# Neural-network predictions for materials that may not exist

Calculations on a (11$\bar{2}$2)-oriented Fe$_2$GeO$_5$ surface [P6$_3$/mcm] (from the bulk band edges) with ML-HSE06 yield an ionization potential of 8.07 eV.
With ML-r²SCAN, we obtain for a (11$\bar{2}$0)-oriented FeRh$_3$O$_6$ surface [R3] (from the bulk band edges) an ionization potential of 5.96 eV.
With ML-r²SCAN, we obtain for a (001)-oriented Ba$_2$SrAu$_2$O$_6$ surface [I4/mmm] (from the bulk band edges) an ionization potential of 3.03 eV.
Calculations on the (010) surface of BaLa2Se4 [Cmcm] (from the bulk band edges) with ML-r2SCAN+rVV10 yield an ionization potential of 5.12 eV.
With ML-HSE06, we obtain for the (100) surface of Ca3Nb2O8 [P-1] (from the bulk band edges) an ionization potential of 7.10 eV.
Calculations on the (100) surface of NaErF4 [I41/amd] (from the bulk band edges) with ML-HSE06 (remark: 4f levels left out) yield an ionization potential of 10.22 eV.
With ML-r²SCAN, we obtain for the (01-18) surface of Ba3Sr9As3N5 [R-3m] (from the bulk band edges) an ionization potential of 2.11 eV.
Calculations on a (0001)-oriented Na$_4$CdP$_2$ surface [R$\bar{3}$m] (from the bulk band edges) with ML-HSE06 yield an ionization potential of 3.51 eV.